Surrogate-model predictions

cubic HfC(100)/cubic La(111) interface
functional: ML-predicted r²SCAN+rVV10
W_sep: 2.25 J/m²

tetragonal InBi(001)/hexagonal BN(0001) interface
functional: ML-predicted r²SCAN+rVV10
remark: this method failed a lab check: work of separation
W_sep: 0.29 J/m²

P-3m1 Ta2C(01-11) on P-4m2 Ga2AsP(001) [zincblende (100)]
functional: ML-predicted r²SCAN+rVV10
remark: this method failed a lab check: work of separation
W_sep: 2.23 J/m²

cubic ZrN(100)/tetragonal PtS(001) interface
functional: ML-predicted r²SCAN+rVV10
remark: this method failed a lab check: work of separation
W_sep: 1.94 J/m²

tetragonal TiGa3(101)/cubic LaNi2(110) interface
functional: ML-predicted r²SCAN+rVV10
W_sep: 3.03 J/m²

tetragonal Co2B(110)/cubic Cs2SnCl6(111) interface
functional: ML-predicted r²SCAN+rVV10
remark: this method failed a lab check: work of separation
W_sep: 1.51 J/m²

pyrite CoS2(100)/hexagonal Ni3N(0001) interface
functional: ML-predicted r²SCAN+rVV10
W_sep: 2.78 J/m²

cubic Co2MnSi(110)/cubic SrF2(110) interface
functional: ML-predicted r²SCAN+rVV10
remark: this method failed a lab check: work of separation
W_sep: 0.67 J/m²

cubic NiAl(111)/rhombohedral RbDyS2(0001) interface
functional: ML-predicted r²SCAN+rVV10
remark: this method failed a lab check: work of separation
W_sep: 0.4 J/m²

orthorhombic ZnSiN2(010)/wurtzite-derived Zn2PN3(100) interface
functional: ML-predicted r²SCAN+rVV10
W_sep: 3.7 J/m²

cubic Ca(110)/cubic ScF3(100) interface
functional: ML-predicted r²SCAN+rVV10
remark: this method failed a lab check: work of separation
W_sep: 0.95 J/m²

rhombohedral Ti8C5(01-12)/rock-salt TbAs(100) interface
functional: ML-predicted r²SCAN+rVV10
W_sep: 2.32 J/m²

fcc Au(110)/α-Pt2Si(100) interface
functional: ML-predicted r²SCAN+rVV10
W_sep: 3.01 J/m²

cubic CoAl(100)/fcc Al(111) interface
functional: ML-predicted r²SCAN+rVV10
W_sep: 5.73 J/m²

orthorhombic Y4C5(010)/tetragonal HfH2(112) interface
functional: ML-predicted r²SCAN+rVV10
W_sep: 3.09 J/m²

cubic TiC(100)/hexagonal Ta2GaC(0001) interface
functional: ML-predicted r²SCAN+rVV10
W_sep: 4.33 J/m²

C49 ZrSi2(001)/bcc Ra(100) interface
functional: ML-predicted r²SCAN+rVV10
W_sep: 1.09 J/m²

rock-salt HoAs(100)/tetragonal TiAl(110) interface
functional: ML-predicted r²SCAN+rVV10
W_sep: 2.17 J/m²

Fm-3m Co2FeAl(100) on Pm-3m LuPd(110)
functional: ML-predicted r²SCAN+rVV10
W_sep: 3.28 J/m²

Nb2C(0001)–Ca(001) interface
functional: ML-predicted r²SCAN+rVV10
remark: this method has passed no lab check, and failed one on pairs that react
W_sep: 2.23 J/m²

body-centered tetragonal In(101)/α-BiTaO4(010) interface
functional: ML-predicted r²SCAN+rVV10
remark: this method failed a lab check: work of separation
W_sep: 0.71 J/m²

NiAs-type RhTe(10-11)/CrB-type NiB(111) interface
functional: ML-predicted r²SCAN+rVV10
W_sep: 2.46 J/m²

hexagonal CaAgAs(10-10)/cubic Li2Se(111) interface
functional: ML-predicted r²SCAN+rVV10
W_sep: 0.94 J/m²

cubic NiAl(111)/pyrochlore Lu2Sn2O7(110) interface
functional: ML-predicted r²SCAN+rVV10
remark: this method failed a lab check: work of separation
W_sep: 2.12 J/m²

Pm-3m RuAl(100) on C2/c Li3TaO4(001)
functional: ML-predicted r²SCAN+rVV10
remark: this method failed a lab check: work of separation
W_sep: 2.72 J/m²

MoSi-ended Mo3Si(001)–Ga(010) interface
functional: ML-predicted r²SCAN+rVV10
remark: this method has passed no lab check, and failed one on pairs that react
W_sep: 2.68 J/m²

cubic Ir(111)/orthorhombic Nb2B3(010) interface
functional: ML-predicted r²SCAN+rVV10
W_sep: 5.42 J/m²

cubic Ta3Al2C(100)/tetragonal HfSiS(001) interface
functional: ML-predicted r²SCAN+rVV10
W_sep: 1.6 J/m²

P4/mmm FePt(001) on I222 Ag2BaSnS4(010)
functional: ML-predicted r²SCAN+rVV10
remark: this method failed a lab check: work of separation
W_sep: 2.39 J/m²

cubic Ba3SnO(100)/hexagonal HfB2(0001) interface
functional: ML-predicted r²SCAN+rVV10
W_sep: 2.46 J/m²

Fd-3m YIr2(110) on R-3c LaAlO3(10-14)
functional: ML-predicted r²SCAN+rVV10
remark: this method failed a lab check: work of separation
W_sep: 1.72 J/m²

monoclinic Pt6Si5(001)/hexagonal Nb2GaC(0001) interface
functional: ML-predicted r²SCAN+rVV10
W_sep: 4.57 J/m²